Surrogate-model predictions

Within ML-predicted HSE06, substitutional aluminum on the gallium sublattice next to silicon at a gallium site in CuAu-I ordered InGaAs2 [P-4m2] (an ordered alloy) is found to have a binding energy (positive if they attract) (Al_Ga(0) + Si_Ga(+1) → Al_Ga–Si_Ga(+1)) of -0.03 eV. Within surrogate HSE06, the P_S-Sr_Mo pair in 2H-MoS2 [P63/mmc] is found to have a binding energy (Fermi level at mid-gap) of 0.19 eV. Within estimated HSE06, Ta substituting for Al beside La at an Al site in α-Al2O3 (remark: shallow levels aren't counted) is found to have a -2/-3 ionization level above the VBM of 7.97 eV. The first-neighbour pair formed by the C_Ga substitutional defect and one P atom in place of a host Ga atom in wurtzite GaN was studied in ML-estimated HSE06, where its binding energy of the neutral pair equals 1.58 eV.